Surrogate-model predictions

HfO2 (Pca2_1, No. 29), Cr hopping between interstitial positions, polar orthorhombic, 1+ charge state | ML-estimated r²SCAN | migration barrier 2.58 eV
Al2O3 (R-3c, No. 167), Mo hopping between interstitial positions, corundum, 4+ charge state | surrogate r²SCAN | migration barrier 3.79 eV